# Estimates from a network trained on simulations for known or invented materials (not calculations)

Q: What does ML-r²SCAN give for the (001) surface of Sc7Ta2AgIrRh18 (Immm)?
A: The surface energy γ is 2.13 J/m^2.

Task: estimate the ML-r²SCAN+rVV10 with HSE06 band edges result for Au(001) on ZnF2(110) (rutile structure).
Answer: Schottky barrier height for electrons 1.44 eV

Q: What does ML-HSE give for K2PdW2O7 (C2/c, monoclinic)?
A: The estimated energy gap is 2.94 eV.

Task: estimate the ML-r²SCAN and HSE06 result for Y2Cu(SeO4)2(PbO3)2 (P-1, triclinic).
Answer: static k value 12.2

Q: What does ML-r²SCAN+rVV10 give for Ta2O5(111) (B-type pentoxide structure) with a La(001) overlayer (remark: this method failed a lab check)?
A: The ideal work of separation (W_sep) is 2.16 J/m^2.

Task: estimate the ML-r²SCAN+rVV10 with HSE06 band edges result for P21/c La2Si2O7(001) on Fd-3m MgAl2O4(110).
Answer: hole barrier from La2Si2O7 into MgAl2O4 -0.05 eV

Q: What does ML-r²SCAN give for a HfTa/a-ZrO2 gate stack (remark: a learned potential made the glass; this method failed a lab check)?
A: The gate electrode EWF is 3.75 eV.

Task: estimate the ML-r²SCAN+rVV10 result for BiCl3 in bilayer form (remark: this method failed a lab check).
Answer: interfacial work of separation 0.192 J/m^2

Q: What does ML-r²SCAN+rVV10 give for C16H10F10CdNO (P-1, triclinic)?
A: The CBM effective mass is 6.1 m_0.

Q: What does ML-r²SCAN with HSE06's shift give for a-Se63Ge22Sb11S4 (remark: a learned potential made the glass; this method failed a lab check)?
A: The estimated Tauc gap is 1.72 eV.

Q: What does ML-r²SCAN give for Sr2NdCu2GaO7 (Ima2, orthorhombic)?
A: The hole mass is 0.58 m_0.

Task: estimate the ML-r²SCAN+rVV10 result for bilayer HfNBr (remark: this method failed a lab check).
Answer: interfacial work of separation 0.254 J/m^2

Task: estimate the ML-HSE result for C replacing O (C_O) in PtMoO5 (C2/c, monoclinic) (remark: further charges may be stable).
Answer: (+1/0) thermodynamic transition level above the valence band edge 0.95 eV

Task: estimate the ML-r²SCAN result for a neutral missing N atom (v_N) in ScGeN2 (P-3m1, trigonal) (N-rich).
Answer: E_form 2.14 eV

Q: What does ML-HSE give for Li replacing Zn (Li_Zn) in Cu2ZnSiTe4 (I-42m, tetragonal) (remark: further charges may be stable)?
A: The acceptor ionization energy (0/−1) is 0.03 eV.

Task: estimate the ML-r²SCAN+rVV10 result for In2BrCl2 (P4/mmm, tetragonal).
Answer: formation enthalpy -0.96 eV atom⁻¹